La2CoInC (P4/mmm)
functional: ML-DFT (r2SCAN)
interband part of Im ε(ω) at a photon energy of 1.25 eV: 29

BaCa3IrO6 (P-1)
functional: ML-r2SCAN shifted to the HSE06 gap
threshold energy for direct absorption of 10 per micrometer: 1.7 eV